Estimates, from a fitted model

For each compound: ML-estimated bandgap [electron-volts]; ML-estimated bulk modulus B [GPa]
Al2GePbSe6 = 2.03 32
Ga1.01In0.99Se3 = 2.12 36
Si2.94Ge0.06N4 = 5.26 250
praseodymium trihydride (PrH3) = 2.20 75
SrMgSnS4 = 2.64 40
Rb2EuSiO4 = 2.78 54
I4/m Ba0.32Sr1.68ZnWO6 = 3.64 140
Ti1.5Ge0.5O3 = 1.30 150
La2O2.55C0.45 = 1.99 110
Cu2Sn0.43Si0.57S3 = 1.61 79
P4/nmm BiOCl0.48I0.52 = 1.94 44
KAu0.7Sb0.3Br3 = 1.82 14
CuHg1.8Zn0.2SrS4 = 1.54 50
FeCu0.6SiAg1.4S4 = 2.01 71
Pbcm TaAgTe3 = 0.04 46
Cs2CdSe2 = 3.13 18
Si0.92Ge0.08O2 = 7.89 45
LiBi0.24Sb2.76PbS6 = 1.40 32
GaAs0.98Bi0.02 = 1.22 73
Li0.9GaAg0.1S2 = 3.59 49
Fe1.9Cu0.1O3 = 2.20 200
C2/c CsBiTe2 = 0.46 20
MgNiS3O8 = 4.13 51
N2ScV = 0.53 250